Surrogate-model predictions

We ran ML-estimated HSE06 on a rhenium atom occupying a zinc site next to zirconium replacing a zinc atom in wurtzite ZnO (P63mc) and found that its neutral-state association energy is -0.33 eV.

When O on N's site next to interstitial Ga in wurtzite GaN is calculated with ML-predicted HSE06, the binding energy of the neutral pair is 0.82 eV.

We ran ML-estimated HSE06 on the nearest-neighbour configuration of a single Si atom replacing W and C substituting for S in 2H-WS2 and found that its Fermi-level-dependent binding energy at the conduction band's bottom is -0.75 eV.

We ran ML-estimated r2SCAN on Ag_Ta–V_Ta pair in TaC (Fm-3m) (rock-salt) and found that its diffusion barrier is 4.31 eV.

We ran ML-predicted HSE06 on the C_Ti-Si_Ti complex in anatase TiO2 (remark: shallow levels aren't counted) and found that its transition level below conduction band (+1/0) is 2.83 eV.

When the +2 state of mobile interstitial Fe in ZnSe (zinc-blende) is calculated with surrogate r2SCAN, the diffusion barrier is 0.56 eV.

We ran ML-estimated HSE06 on the nearest-neighbour configuration of one Cl atom in an interstitial position and one Cr atom in an interstitial position in silicon and found that its pair binding energy for a Fermi level at mid-gap is 0.43 eV.

When Sr on Si's site next to Ti on Zr's site in zircon, ZrSiO4 is calculated with ML-estimated HSE06 (remark: shallow levels aren't counted), the depth of the +2/+1 level below the CBM is 5.96 eV.

We ran ML-predicted HSE06 on a Be_Al substitution paired with an extra, interstitial N atom in α-Al2O3 and found that its binding energy with the Fermi level at mid-gap is 0.15 eV.

We ran ML-predicted HSE06 on the nearest-neighbour pair of one Ta atom in place of a host Mo atom and substitutional Mg on the Mo site in bulk 2H-MoS2 and found that its binding energy of the -4 complex is -1.3 eV.

We ran ML-estimated HSE06 on Hf on Si's site next to Sn on Si's site in beta-Si3N4 and found that its binding energy of the neutral pair is -0.1 eV.

When an interstitial Mn atom adjacent to the Zr vacancy in monoclinic ZrO2 is calculated with ML-estimated HSE06, the binding energy, neutral complex from neutral partners is 7.11 eV.

We ran ML-estimated HSE06 on Nb at a site normally held by C next to substitutional P on the C site in diamond (C) and found that its pair binding energy for a Fermi level at the valence band's top is -2.24 eV.

We ran ML-predicted HSE06 on a complex of P in place of one In atom and S on the O site in bixbyite In2O3 and found that its binding energy at E_F = the conduction band's bottom is 1.14 eV.

When interstitially diffusing Ta with charge +5 in zinc-blende GaP is calculated with surrogate r2SCAN, the activation energy for migration is 2.25 eV.

We ran ML-estimated HSE06 on a complex of vanadium in an interstitial position and gallium at a substitutional site in germanium-I and found that its binding energy (positive if they attract) (between neutral defects) is 1.18 eV.